Cr₄Co₃LaO₁₂ in Im3̄ by ML-r²SCAN+U → highest LO phonon frequency at Γ 679 cm^-1
BaSnN2 in Pna21 by ML-r2SCAN → highest LO phonon frequency at Γ 699 cm^-1
ThCu₂Ba₂Se₅ in C2/m by ML-r²SCAN+rVV10 → highest LO phonon frequency at Γ 221 cm^-1
ZrCa₃Ge₂O₉ in Pc by ML-r2SCAN → highest LO phonon frequency at Γ 849 cm^-1
CdGaSbTe in Fdd2 by ML-r²SCAN+rVV10 → highest LO phonon frequency at Γ 224 cm^-1
MnCoCa₆O₈ in P4/mmm by ML-r²SCAN+U → highest LO phonon frequency at Γ 583 cm^-1
manganese(II) hydrogen sulfate in P2₁/c by ML-r²SCAN+U → highest LO phonon frequency at Γ 3314 cm^-1
Sn₂AuAgO₄ in I4̄ by ML-r²SCAN+rVV10 → highest LO phonon frequency at Γ 713 cm^-1
ZnSr₄O₅ in Pcc2 by ML-r2SCAN → highest LO phonon frequency at Γ 545 cm^-1
Ga₁₁ZnHfAs₁₃ in P1 by ML-r²SCAN+rVV10 → highest LO phonon frequency at Γ 290 cm^-1
LaSr₂SbO₆ in P2₁/c by ML-r2SCAN → highest LO phonon frequency at Γ 681 cm^-1
Mo₂CuTmO₈ in C2/c by ML-r2SCAN → highest LO phonon frequency at Γ 882 cm^-1
Ga₃CdZn₄As₃S₅ in R3m by ML-r2SCAN → highest LO phonon frequency at Γ 364 cm^-1
Fe₄InSc₃O₂F₂₀ in P2₁/c by ML-r²SCAN+U → highest LO phonon frequency at Γ 811 cm^-1
Ga₂GeTe₂ in P3m1 by ML-r2SCAN → highest LO phonon frequency at Γ 263 cm^-1
Sc₂O₆S in C2/c by ML-r2SCAN → highest LO phonon frequency at Γ 1233 cm^-1
Sr2Cd3InAgSb4As2 in P-1 by ML-r2SCAN → highest LO phonon frequency at Γ 207 cm^-1
strontium pyrovanadate in C2/m by ML-r2SCAN → highest LO phonon frequency at Γ 998 cm^-1
Ba2Li2AsPO8 in P61 by ML-r2SCAN → highest LO phonon frequency at Γ 1046 cm^-1
La4O4Te2S in Amm2 by ML-r2SCAN → highest LO phonon frequency at Γ 506 cm^-1
SnRbP₂S₇ in C2 by ML-r2SCAN → highest LO phonon frequency at Γ 614 cm^-1
X1-lutetium oxyorthosilicate by ML-r2SCAN → highest LO phonon frequency at Γ 1067 cm^-1
MgSr₂Se₄S₂F₃₀ in C2/c by ML-r²SCAN+rVV10 → highest LO phonon frequency at Γ 839 cm^-1
In₂Te₃S₂ in C2/m by ML-r²SCAN+rVV10 → highest LO phonon frequency at Γ 317 cm^-1
Zn₂Mg₅O₇ in C2/m by ML-r²SCAN+U → highest LO phonon frequency at Γ 686 cm^-1
CuCaTeF in P4/nmm by ML-r2SCAN → highest LO phonon frequency at Γ 369 cm^-1
LiGaSi in F-43m by ML-r2SCAN → highest LO phonon frequency at Γ 378 cm^-1
BiAgGe₂S₆ in C2/c by ML-r²SCAN+rVV10 → highest LO phonon frequency at Γ 431 cm^-1
La₂SrTe₄ in Cmcm by ML-r²SCAN+rVV10 → highest LO phonon frequency at Γ 177 cm^-1
PtBaOF₄ in Pmn2₁ by ML-r2SCAN → highest LO phonon frequency at Γ 764 cm^-1
SnTl₂As₂S₆ in P3̄ by ML-r²SCAN+rVV10 → highest LO phonon frequency at Γ 404 cm^-1
Na2MnSe2 in Ibam by ML-r²SCAN+rVV10 → highest LO phonon frequency at Γ 259 cm^-1